Rough figures, taken from calculations and perturbed at random.

The approximate r2SCAN meta-GGA value of the activation energy of diffusion for migration of the $\mathrm{Mo_{Co}}$–$\mathrm{Vac_{Co}}$ pair in Co (P6$_3$/mmc, hcp) is 2.39 eV.
Within the approximate r2SCAN meta-GGA approximation, the activation energy of diffusion for Zn migration by the vacancy mechanism in Ir (Fm-3m, fcc, on Ir's site, paired with a vacancy of Ir) takes the value 4.03 eV.
Question: For migration of the $\mathrm{Cr_{Mo}}$–$\mathrm{Vac_{Mo}}$ pair in Mo (Im$\bar{3}$m, bcc), what is the activation energy of diffusion in approximate r2SCAN meta-GGA? Answer: about 4.39 eV.
Density functional theory with approximate r2SCAN meta-GGA puts the activation energy of diffusion for Mg migration by the vacancy mechanism in Pt (Fm-3m, fcc, on Pt's site, paired with a vacancy of Pt) at about 1.7 eV.
